Machine-learning estimates for known or invented materials:

When a-Ge-Zr-Ta-Bi-O (cation ratio Ge:Zr:Ta:Bi = 82:9:5:4) is calculated with ML-r2SCAN (remark: a learned potential made the glass), the DC dielectric constant is 7.45.

We ran ML-r2SCAN on amorphous Hf69B31 oxynitride with 29% N (remark: a learned potential made the glass) and found that its DC dielectric constant is 17.1.

When a-Hf31.9Mg8.5O34N25.6 is calculated with ML-r2SCAN (remark: a learned potential made the glass), the DC dielectric constant is 22.1.

We ran ML-r2SCAN on amorphous germanium boron oxide (Ge0.73B0.27O1.865) (remark: a learned potential made the glass) and found that its DC dielectric constant is 5.08.

We ran ML-r2SCAN on amorphous titanium aluminum barium zirconium oxide (Ti0.36Al0.34Ba0.25Zr0.05O1.58) (remark: a learned potential made the glass) and found that its DC dielectric constant is 14.0.

We ran ML-r2SCAN on a-La21.9Hf11.6Ba11.2O31.5N23.8 (remark: a learned potential made the glass) and found that its DC dielectric constant is 22.2.

When amorphous Hf87Pb10Si3 oxide is calculated with ML-r2SCAN (remark: a learned potential made the glass), the DC dielectric constant is 19.2.

We ran ML-r2SCAN on amorphous strontium zirconium tantalum oxide (Sr0.44Zr0.36Ta0.2O1.66) (remark: a learned potential made the glass) and found that its DC dielectric constant is 16.7.